Properties predicted by machine learning for materials that may not exist (not first-principles results).

We ran ML-r2SCAN meta-GGA on rhombohedral Hf₅Ti₃Ga₄CN₂ [R-3m] and found that its formation energy is -1.02 eV atom⁻¹.